Surrogate-model predictions

* hafnia (Pca2₁, No. 29), Ag_Hf-Sn_Hf pair: ML-predicted HSE06 hybrid DFT association energy for (Ag_Hf-Sn_Hf)⁵⁻ formed from Ag_Hf³⁻ + Sn_Hf²⁻ (energy cost of separating the pair) -0.5 eV